Estimates, from a fitted model

Columns: ML-estimated band gap [eV]; ML-estimated Debye characteristic temperature [K]
Zn0.75Ni0.25O, 3.4, 500
tetragonal Ag0.0828Cu1.9872Ge0.86Se4Si0.1Zn1.06 (space group I-4), 1.4, 260
hexagonal CsLaSe2 (space group P6_3/mmc), 3.2, 190
Sr2YNb0.6Sb0.4O6, 3.7, 470
SbPSe3, 1.5, 180
H3O0.25N0.75Cl, 6.4, 300
monoclinic S0.98Bi0.02O3 (space group P2_1/c), 3.6, 260
Na2RbAsSe4, 2.1, 160
Sr2LaInSe5, 2.3, 220
Mn4P6SeN12, 4.2, 600
CsCd4As2.95P0.05, 0.60, 180
Cu1.93Zn0.07O, 2.4, 200
BaLaAgSe2O0.08S0.92, 2.3, 220
C14.85Ti0.15H6O2, 1.9, 320
Mg0.85Ca0.15O, 7.2, 830
Ta0.92Nb0.08O0.89F, 1.0, 340